A fitted model's guesses for known or invented materials (not simulated directly).

Formula & Space group & Functional & Average electron effective mass [m_e] \\
\hline
K$_{2}$PaSnTe$_{4}$ & P2/m & ML-r2SCAN+rVV10 & 8 \\
DyP3N3HBr4Cl6 & P-1 & ML-r2SCAN+rVV10 & 6 \\
Be$_{3}$Ga$_{7}$N$_{9}$ & Pa$\bar{3}$ & ML-r²SCAN & 0.24 \\
Cs$_{3}$F$_{6}$Ir & C2/m & ML-r²SCAN & 4 \\
CdPb2F6 & C2/c & ML-r²SCAN & 1.0 \\
Cs2(IO3)(OH) & Pmn21 & ML-r²SCAN & 1.2 \\
CaMoNiO$_{9}$P$_{2}$ & Pnma & ML-r2SCAN+U & 9 \\
indium oxychloride & R3m & ML-r2SCAN+rVV10 & 0.3 \\
Li4ScOsO6 & C2 & ML-r²SCAN & 6 \\
Ga4SnTe4 & Pa-3 & ML-r2SCAN, without spin-orbit coupling, over all directions & 0.24 \\
H$_{8}$N$_{4}$Th$_{5}$ & C2/c & ML-r²SCAN & 1.4 \\
Sr2Be31NiGe3O40 & P1 & ML-HSE06 with spin-orbit coupling where it matters, over all directions & 16 \\
Au$_{2}$BiCs$_{4}$Sb & Amm2 & ML-r2SCAN+rVV10 & 0.4 \\
B$_{5}$K$_{3}$O$_{8}$Se & P2$_{1}$/c & ML-r²SCAN & 0.6 \\
Cs$_{3}$Hf$_{2}$KO$_{6}$ & P6$_{3}$/mcm & ML-r²SCAN & 0.6 \\
AgAl$_{3}$Sb$_{2}$Te$_{2}$ & P$\bar{4}$m2 & ML-r2SCAN+rVV10 & 0.27 \\
AsMgSbSr$_{2}$ & Cmc2$_{1}$ & ML-r2SCAN+rVV10 & 0.4 \\
HfMg$_{3}$O$_{5}$ & P$\bar{1}$ & ML-r²SCAN & 0.6 \\
InLa$_{3}$MnSe$_{7}$ & Pmn2$_{1}$ & ML-r²SCAN & 1.9 \\
Mg$_{6}$SiSn$_{2}$ & Immm & ML-r²SCAN & 0.3 \\
C6H8N2OS & Cmm2 & ML-r2SCAN+rVV10 & 4 \\
AsGaO$_{9}$Si$_{2}$Sr & I4/mmm & ML-r2SCAN+rVV10 & 0.5 \\
Ca$_{3}$IrO$_{9}$Th$_{2}$ & P$\bar{3}$m1 & ML-r²SCAN & 7 \\
Nb$_{2}$O$_{13}$Te$_{4}$ & P$\bar{1}$ & ML-r2SCAN, without spin-orbit coupling, over all directions & 2.5 \\
Ga$_{2}$MgSSe$_{3}$ & P1 & ML-r2SCAN+rVV10 & 0.24 \\
C10H8Br2CdS2In2 & P21/c & ML-r2SCAN+rVV10 & 1.6 \\
AgCdCl$_{6}$Sc & P$\bar{3}$1c & ML-r2SCAN+rVV10 & 2.7 \\
Cl$_{6}$KNaSe & P$\bar{1}$ & ML-r2SCAN+rVV10 & 2.7 \\
Ba$_{2}$Cl$_{6}$NaTc & Fm$\bar{3}$m & ML-r²SCAN & 2.0 \\
Cs$_{6}$O$_{24}$Pb$_{4}$TiV$_{6}$ & P2/m & ML-r²SCAN & 8 \\
K4Tl2Co6Pd3S12 & P-1 & ML-r²SCAN & 4 \\
AsBiLi$_{2}$Sr$_{4}$Te$_{2}$ & Pmmn & ML-r2SCAN+rVV10 & 0.4 \\